Surrogate-model predictions

When monoclinic Hf₂Te(100)/tetragonal TiAl(101) is calculated with surrogate r²SCAN+rVV10, the ideal work of separation (W_sep) is 2.3 J/m². We ran surrogate r²SCAN+rVV10 on cubic RuAl(100)/trigonal Ti₆O(0001) and found that its ideal work of separation (W_sep) is 6.4 J/m². When Ni(001) on top of HfSi₂(111) (C49 structure) is calculated with surrogate r²SCAN+rVV10 (remark: this method has passed no lab check, and failed one on pairs that react), the separation work is 4.7 J/m². We ran surrogate r²SCAN+rVV10 on hexagonal Ti₃SiC₂(0001)/tetragonal Bi₂MgO₆(101) (remark: this method failed a lab check: work of separation) and found that its ideal work of separation (W_sep) is 7.6 J/m². We ran surrogate r²SCAN+rVV10 on tetragonal IrO₂(100)/trigonal Ti₃O(0001) and found that its ideal work of separation (W_sep) is 7.1 J/m². When tetragonal YB₄(110)/tetragonal LaOCl(001) is calculated with surrogate r²SCAN+rVV10 (remark: this method failed a lab check: work of separation), the ideal work of separation (W_sep) is 0.9 J/m². We ran surrogate r²SCAN+rVV10 on cubic HgPo(100)/cubic V(100) and found that its ideal work of separation (W_sep) is 2.8 J/m². We ran surrogate r²SCAN+rVV10 on cubic CsHgF₃(110)/tetragonal InGaP₂(100) [zincblende (110)] and found that its ideal work of separation (W_sep) is 1.3 J/m².